These notes report only estimates from a machine-learned model of what the named methods would give, not calculations or measurements. Some random noise has been added.

Result for silicon occupying one Ge site at the junction of Au and Ge(110) (remark: an idealized interface), ML-r2SCAN level, segregation energy (dopant energy at the best interface site minus that inside the semiconductor): about -0.3 eV.
For boron substituting for Ge at the Ge(001) face beneath a layer of VSi<sub>2</sub> (remark: an idealized interface), the bulk-to-interface segregation energy expected from ML-r2SCAN is 0.4 eV.
The ML-r2SCAN number for the dopant segregation energy (positive if the dopant prefers the semiconductor interior to every interface site) of a single bismuth atom replacing Ge at the junction of Ta<sub>5</sub>Si<sub>3</sub> (relaxed from COD 1528331) and Ge(001) (remark: an idealized interface) is about -1.31 eV.
We consider selenium occupying one Si site located at the Si(111)/LaRh<sub>3</sub> (relaxed from COD 1539391) boundary (remark: an idealized interface), for which the ML-r2SCAN segregation energy (dopant energy at the best interface site minus that inside the semiconductor) is about -1.77 eV.
The interface segregation energy (referenced to the dopant inside the semiconductor, negative if the best interface site attracts it) obtained with ML-r2SCAN for the PdGa<sub>5</sub>/Si(110) heterointerface hosting the oxygen interstitial (remark: an idealized interface) is -0.8 eV.
The ML-r2SCAN prediction for the segregation energy per dopant atom of the palladium interstitial at the Si(110) face beneath a layer of Pt<sub>2</sub>Si (remark: an idealized interface) is -0.8 eV.
The ML-r2SCAN prediction for the segregation energy (minimum dopant energy over interface sites minus its energy within the semiconductor) of one tin atom in place of a host Ge atom at the plane of contact between GdSi and Ge(110) (remark: an idealized interface) is -0.45 eV.
